a LaLuO₃(001) (Pnma)/As₂Te₃(100) (C2/m) junction was studied in ML-r²SCAN+rVV10 (remark: this method failed a lab check), where its work of separation per unit area equals 0.43 J/m².

Within ML-r²SCAN+rVV10, a NiS(022̄1) (R3m)/Ag₂BaSnSe₄(001) (I222) junction (remark: this method failed a lab check) is found to have a work of separation per unit area of 0.66 J/m².

Within ML-r²SCAN+rVV10, a NdB₃O₆(101̄) (C2/c)/Zr₃AlN(010) (Cmcm) junction (remark: this method failed a lab check) is found to have a work of separation per unit area of 1.72 J/m².

Within ML-r²SCAN+rVV10, a PdSe₂(001) (Pbca)/TiGe₂(111) (Fddd) junction (remark: this method failed a lab check) is found to have a work of separation per unit area of 0.65 J/m².

Within ML-r²SCAN+rVV10, a KF(100) (Fm3̄m)/Ni₃Sn₄(201̄) (C2/m) junction (remark: this method failed a lab check) is found to have a work of separation per unit area of 0.44 J/m².

Within ML-r²SCAN+rVV10, I-42d AgInSe2(110) on P63/mmc Ti2InN(0001) (remark: this method failed a lab check) is found to have a work of separation per unit area of 2.96 J/m².

a RuAl(110) (Pm3̄m)/BaMgF₄(010) (Cmc2₁) junction was studied in ML-r²SCAN+rVV10 (remark: this method failed a lab check), where its work of separation per unit area equals 0.50 J/m².

a SrSe(100) (Fm3̄m)/Cu₃Al(100) (Pmmn) junction was studied in ML-r²SCAN+rVV10 (remark: this method failed a lab check), where its work of separation per unit area equals 0.85 J/m².